## BaNiCu3O8 [R-3m]
ML-r2SCAN+U results
remark: without LO-TO splitting
top zone-centre optical mode: 680 cm-1

## Tl2ZnO2 [Ibam]
ML-r2SCAN results
G-modulus: 9.4 GPa

## orthorhombic Rb2Mo2WO10 [No. 55]
ML-r2SCAN+U results
G-modulus: 22.3 GPa

## orthorhombic caesium telluride (Cs2Te) [No. 62], (010) slab
ML-r2SCAN results
ionization potential: 3.12 eV